Estimates, from a fitted model

ML-estimated energy gap [electron volts]:
Si0.9Ca0.1O2, 7.75
In0.96Ga0.04As, 0.44
AgInGeS4, 2.58
Ba0.94Ca0.06Fe2As2, 0.26
CdH3C2ON3Cl2, 4.59
Cs1.2Na0.8O, 2.42
LiNd0.23In0.77Se2 (I-42d), 2.36
SrMg2As1.96Al0.04, 1.71